Estimated by a model fitted to DFT

With surrogate r2SCAN+rVV10, we obtain for Cr(110) (Im-3m) deposited on YGe3(001) (Cmcm) a work of separation of 2.94 J/m².
Calculations on Ag3Sn(100) (Pmmn) deposited on ZrNi3(10-11) (P63/mmc) with surrogate r2SCAN+rVV10 yield a work of separation of 3.18 J/m².
Calculations on Pm-3n Mo3Si(100) on F-43m NiMnSb(111) with surrogate r2SCAN+rVV10 yield a work of separation of 3.75 J/m².
With surrogate r2SCAN+rVV10, we obtain for Ti5Al2C3(0001) (R-3m) deposited on Pd(100) (Fm-3m) a work of separation of 5.49 J/m².